Output of a DFT surrogate for materials that may not exist (not calculations)

Tl(0001) on Ta2O5(111) (B-type pentoxide structure) was studied in ML-r²SCAN+rVV10 with HSE06 band edges, where its E_c − E_F at the interface equals 0.78 eV.
Cr4Fe2Te6O21F6 (space group P-1, no. 2) was studied in ML-hybrid DFT (HSE06), where its predicted VBM–CBM gap equals 3.19 eV.
Neutral v_Te in CsMo6Te7 (space group R-3, no. 148) (at the Te-rich extreme) was studied in ML-DFT (r2SCAN), where its defect formation enthalpy ΔH_f equals 2.32 eV.
Within ML-DFT (r2SCAN), Ti2TcO6 (space group P2/m, no. 10) is found to have an effective hole mass of 3.11 m0.
Within ML-r²SCAN+rVV10, Sc2Te2S (space group R-3m, no. 166) is found to have an α_V/3 at 300 K of 14.1 ×10⁻⁶ K⁻¹.
Pb3Sc on amorphous HfSiO4 was studied in ML-DFT (r2SCAN) (remark: a learned potential made the glass), where its unrelaxed work of separation equals 0.72 J/m^2.
Within an ML model of a dielectric-dependent hybrid + SOC, the BaZr0.75Sn0.25O3/SrSnO3 interface, coherently strained to (001)-oriented GdScO3 (remark: this method failed a lab check) is found to have a conduction band offset (SrSnO3 relative to BaZr0.75Sn0.25O3) of -1.53 eV.
Within ML-r²SCAN+rVV10 with HSE06 band edges, Si_Ga in Ga2Te3 (gallium(III) telluride) (space group Cc, no. 9) (remark: further charges may be stable) is found to have a (+1/0) defect level above the top of the valence band of 1.05 eV.